Estimated by a model fitted to DFT

crystal & space group & case & functional & result \\
\hline
monoclinic HfO2 & P21/c & nearest-neighbour pair of a single Li atom replacing Hf and one C atom in place of a host O atom & ML-predicted HSE06 & binding energy at E_F = the host's own trapped hole's level 2.74 eV \\
wurtzite GaN & P63mc & substitutional sodium on the gallium sublattice paired with a missing nitrogen atom & ML-HSE06 & Fermi-level-dependent binding energy at the conduction band's bottom 1.98 eV \\
sapphire (Al2O3) & - & nearest-neighbour configuration of W at a site normally held by Al and the W-on-Al substitution & ML-HSE06 & binding energy (positive if they attract) (W_Al(0) + W_Al(+1) → W_Al–W_Al(+1)) 0.92 eV \\